Surrogate-model predictions

- BN (F-43m), one Cl atom in an interstitial position directly beside S occupying one N site: surrogate HSE06 neutral-state association energy 2.68 eV
- GaAs (F-43m), Nb_Ga bound to a nearest-neighbour Ga vacancy carrying total charge -1, zinc-blende: ML-r2SCAN kinetic barrier to long-range diffusion 2.11 eV
- α-quartz SiO2 (P3221), Mg_Si-P_O complex: estimated HSE06 (remark: shallow levels aren't counted) transition level above valence band (+1/0) 3.67 eV
- α-Al2O3, C_Al-Si_O complex: estimated HSE06 binding energy (positive if they attract) (C_Al(-2) + Si_O(-2) → C_Al–Si_O(-4)) 2.65 eV
- Sc2O3 (Ia-3), niobium migration by the vacancy mechanism, bixbyite, on Sc's site, paired with a vacancy of Sc, charge -1: surrogate HSE06 migration barrier 3.41 eV
- polar orthorhombic HfO2, single W atom replacing Hf next to the Hf interstitial: ML-estimated HSE06 (remark: shallow levels aren't counted) +5/+4 charge-state transition energy above the VBM 2.34 eV
- β-Ga2O3, complex of the Mg-on-Ga substitution and the Ca_Ga substitutional defect at nearest-neighbour separation: ML-predicted HSE06 (remark: shallow levels aren't counted) E(+1/0) − E_VBM 0.62 eV
- bixbyite In2O3 (Ia-3), substitutional Zr on the In site as a nearest neighbour of an extra In atom between lattice sites: ML-HSE06 neutral complex dissociation energy -0.14 eV
- 3C-SiC, complex of C at a Si site and interstitial Mn: ML-predicted HSE06 energy released by the reaction C_Si(0) + Mn_i(+3) → C_Si–Mn_i(+3) 2 eV
- wurtzite AlN, diffusing Br interstitials in charge state +3: estimated r2SCAN hopping barrier for long-range diffusion 1.98 eV
- HfZrO4 (Pc), S on O's site next to Sr on Hf's site, an ordered alloy: estimated HSE06 E_B (neutral) 3.05 eV
- C (Fd-3m), O occupying one C site immediately neighbouring the Ga_C substitutional defect: estimated HSE06 neutral complex dissociation energy 5.39 eV
- zinc-blende InP (F-43m), single Ga atom replacing P immediately neighbouring one As atom in place of a host P atom: surrogate HSE06 fixed-charge binding energy (q = -2) 0.01 eV
- zinc-blende SiGe (F-43m), first-neighbour pair formed by the Zn-on-Si substitution and Zn at a site normally held by Si, an ordered alloy: ML-HSE06 charge-neutral pair binding energy 0.26 eV
- In0.5Ga0.5As, with In and Ga in alternate (001) planes (the real alloy is mostly random), interstitial Hf in the +2 charge state: ML-predicted HSE06 migration barrier 1.37 eV
- Y3Al5O12 (Ia-3d), Mo interstitial in charge state +2, garnet: ML-predicted r2SCAN migration enthalpy 1.15 eV
- rutile GeO2, Ga_Ge-Fe_i pair: ML-HSE06 binding energy (attraction positive) for Ga_Ge(-1) + Fe_i(+1) → Ga_Ge–Fe_i(0) 0.61 eV
- diamond-cubic Ge (Fd-3m), Bi at a site normally held by Ge and Zn substituting for Ge side by side: ML-predicted HSE06 fixed-charge binding energy (q = -1) 0.8 eV
- sphalerite (ZnS), Ag_Zn-F_S complex: ML-HSE06 complex binding energy with E_F at mid-gap 1.05 eV
- hexagonal La2O3, C in place of one O atom paired with a vacancy on the O site: ML-predicted HSE06 (remark: shallow levels aren't counted) location of ε(-1/-2) above the valence band edge 4.62 eV
- monoclinic ZrO2, substitutional Hf on the Zr site as a nearest neighbour of the Ba_Zr substitutional defect: ML-HSE06 (remark: shallow levels aren't counted) ε(0/-2) referenced to the valence band edge 1.59 eV
- β-Si3N4, Mg_Si-Sn_Si complex: estimated HSE06 (remark: shallow levels aren't counted) transition level above valence band (-2/-4) 4.94 eV
- BAs, Ge_B bound to a nearest-neighbour B vacancy with charge +2, zinc-blende: ML-estimated r2SCAN energy barrier for diffusion (excluding formation) 4.15 eV
- zircon, ZrSiO4, Lu_Si-S_O complex: surrogate HSE06 (remark: shallow levels aren't counted) location of ε(+1/-1) above the valence band edge 2.41 eV
- cuprite cuprous oxide (No. 224), interstitial vanadium diffusion, charge state +5: estimated HSE06 hybrid DFT migration barrier 1.03 eV
- wurtzite GaN, complex of a fluorine interstitial and an extra, interstitial potassium atom: surrogate HSE06 binding energy at E_F = the conduction band's bottom 0.87 eV
- sinoite (Si2N2O), Hf_Si substitutional defect with the Al-on-Si substitution as its nearest neighbour: estimated HSE06 (remark: shallow levels aren't counted) -1/-3 thermodynamic level (from VBM) 6.45 eV
- α-CaF2, substitutional Sb on the Ca sublattice paired with a Si_Ca substitution: estimated HSE06 pair binding energy for a Fermi level at the conduction band's bottom 0.43 eV
- 2H-MoS2 (P63/mmc), Ge substituting for Mo next to Na replacing a Mo atom: ML-HSE06 binding energy associated with Ge_Mo(0) + Na_Mo(-1) + h⁺ → Ge_Mo–Na_Mo(0) 0.86 eV
- B1 MgO, one La atom in place of a host Mg atom adjacent to substitutional Ge on the Mg site: surrogate HSE06 complex binding energy with E_F at mid-gap -0.66 eV
- ZnTe, diffusing Co interstitials, q = +2, zinc-blende: surrogate r2SCAN rate-limiting migration barrier 0.55 eV
- zinc-blende GaSb, nearest-neighbour pair of Nb substituting for Ga and the Li-on-Ga substitution: surrogate HSE06 (remark: shallow levels aren't counted) transition level for -1/-2 relative to the VBM 0.14 eV